tetragonal PdNb2Mn intermetallic (I4_122, No. 98) by ML-r²SCAN => shear elastic modulus 54 GPa
triclinic barium calcium vanadium oxide BaCa2V18O48 (P-1, No. 2) by ML-r2SCAN+U => shear elastic modulus 24 GPa
orthorhombic Hf12Sn2TcGeO32 (Fmm2, No. 42) by ML-r²SCAN => shear elastic modulus 87 GPa
monoclinic Pr4SiSbSe2 (P2/m, No. 10) by ML-r2SCAN+rVV10 => shear elastic modulus 41 GPa